Surrogate-model predictions

cubic AcH2(110) on cubic CdTe(110) / estimated r2SCAN+rVV10 (remark: this method failed a lab check: work of separation) / interfacial work of separation 1.01 J m-2
Pnma CaSnO3(010) on Fd-3m CoAl2O4(100) / estimated r2SCAN+rVV10 / interfacial work of separation 2.83 J m-2
tetragonal NbGa3(101) on hexagonal Pt2Ge(11-21) / estimated r2SCAN+rVV10 / interfacial work of separation 3.12 J m-2
hexagonal PdTe(10-11) on orthorhombic TaNi3(010) / estimated r2SCAN+rVV10 / interfacial work of separation 3.08 J m-2
cubic PrHg(111) on 4H SiC(0001)B / estimated r2SCAN+rVV10 (remark: this method failed a lab check: work of separation) / interfacial work of separation 3.36 J m-2
I41/amd Mo2N(001) on P6/mmm LaCu2(10-11) / estimated r2SCAN+rVV10 / interfacial work of separation 2.49 J m-2
hexagonal VB2(10-11) on tetragonal RbAgO(110) / estimated r2SCAN+rVV10 (remark: this method failed a lab check: work of separation) / interfacial work of separation 0.54 J m-2
Fm-3m Cu(100) on Cmcm VB(111) / estimated r2SCAN+rVV10 / interfacial work of separation 3.86 J m-2
cubic Au(110) on orthorhombic InS(100) / estimated r2SCAN+rVV10 (remark: this method failed a lab check: work of separation) / interfacial work of separation 0.73 J m-2
cubic LaCd(110) on cubic NbN(100) / estimated r2SCAN+rVV10 / interfacial work of separation 1.85 J m-2
tetragonal Nb5Si3(100) on cubic TbZn(100) / estimated r2SCAN+rVV10 / interfacial work of separation 3.37 J m-2
cubic LaPb3(110) on cubic HfRu(110) / estimated r2SCAN+rVV10 / interfacial work of separation 2.19 J m-2
Pm-3m LaPd3(100) on I4/mmm In(110) / estimated r2SCAN+rVV10 / interfacial work of separation 2.95 J m-2
tetragonal HfSiS(001) on tetragonal CuInTe2(110) / estimated r2SCAN+rVV10 (remark: this method failed a lab check: work of separation) / interfacial work of separation 0.23 J m-2
tetragonal Hf2Ge(211) on cubic CaS(100) / estimated r2SCAN+rVV10 (remark: this method failed a lab check: work of separation) / interfacial work of separation 0.91 J m-2
tetragonal Mo2N(101) on hexagonal CrSi2(10-10) / estimated r2SCAN+rVV10 (remark: this method failed a lab check: work of separation) / interfacial work of separation 5.37 J m-2